Output of a DFT surrogate for materials that may not exist (not simulated directly).

Formula  Symmetry  Method  Result
In6Ga4Te25  C2/m  ML-r2SCAN+rVV10  elastic tensor component C66 13.2 GPa
La6InGa2  Immm, #71  ML-DFT (r2SCAN)  E_coh (SOC) 3.87 eV/atom
Sr3Si3Hg2B6S24  P3m1, #156  ML-r2SCAN+SOC  spin-splitting energy ΔE (VB) 0.01 meV
Ba2ScNbN4  Pmn21  ML-DFT (r2SCAN)  optical index n 2.44